These calculated values have been blurred a little, so none is exact

Formula & Case & Theory & Remark & Transition level above valence band (-1/-3) [eV] \\
\hline
monoclinic hafnium oxide & strontium-lutetium pair (Sr_Hf–Lu_Hf) & approximate HSE06 & the host may rearrange around Lu_Hf–Sr_Hf(-1) & 2.31 \\